Machine-learning estimates, not calculations

[estimated r²SCAN+rVV10] Ta2Si(101) (I4/mcm) deposited on Ni3Sn4(001) (C2/m): separation work = 2.9 J/m^2